Surrogate-model predictions for materials that may not exist.

formula, functional, remark, result
non-crystalline Sb₂₅Ge₁₈Se₅₇, ML-HSE06, a learned potential made the glass, predicted E_g excluding tail states 1.9 eV
amorphous Si49Al28Sr23 oxide, ML-r²SCAN, a learned potential made the glass, predicted gap with tail states 4.4 eV
amorphous As17Hf14Te69, ML-r²SCAN+D3, a learned potential made the glass, predicted E_g excluding tail states 1.1 eV
non-crystalline 46.8Al₂O₃-18.9La₂O₃-14.4Y₂O₃-19.8SiO₂ (mol%), ML-HSE06, a learned potential made the glass, predicted gap with tail states 5.4 eV
non-crystalline Si₁₉S₅₂Se₂₉, ML-HSE06, a learned potential made the glass, predicted E_g excluding tail states 3.0 eV
non-crystalline 78.8SiO₂-18.2Al₂O₃-3Y₂O₃ (mol%), ML-HSE06, a learned potential made the glass, predicted gap with tail states 5.9 eV
non-crystalline 57.1SiO₂-22.1Y₂O₃-20.7Sc₂O₃ (mol%), ML-HSE06, a learned potential made the glass, predicted gap with tail states 5.6 eV
amorphous As38Si10Se52, ML-HSE06, a learned potential made the glass, predicted E_g excluding tail states 2.3 eV
non-crystalline 32.2Al₂O₃-51.7SiO₂-7.7Y₂O₃-8.4TiO₂ (mol%), ML-HSE06, a learned potential made the glass, predicted gap with tail states 4.8 eV
non-crystalline Si₀.₄Ti₀.₃₄La₀.₂₆O₁.₅₀₃N₀.₂₄₅, ML-r²SCAN, a learned potential made the glass, predicted gap with tail states 2.6 eV
non-crystalline Si₀.₅₁Al₀.₄Sr₀.₀₉O₁.₂₀₂N₀.₃₃₉, ML-r²SCAN, a learned potential made the glass, predicted gap with tail states 3.6 eV
non-crystalline As₆₂Ga₉Ta₅Te₂₄, ML-r²SCAN+D3, a learned potential made the glass, predicted E_g excluding tail states 1.2 eV
non-crystalline Si₀.₈₇Ti₀.₁₃O₁.₀₆₃N₀.₆₂₄, ML-HSE06, a learned potential made the glass, predicted gap with tail states 3.1 eV
amorphous Si48Be24Sr18Y10 oxide, ML-r²SCAN, a learned potential made the glass, predicted gap with tail states 4.5 eV
amorphous Si67Ta24Y9 oxynitride with 29% N, ML-HSE06, a learned potential made the glass, predicted gap with tail states 3.6 eV
amorphous As33Ge21Se37Te9, ML-HSE06, a learned potential made the glass, predicted E_g excluding tail states 1.8 eV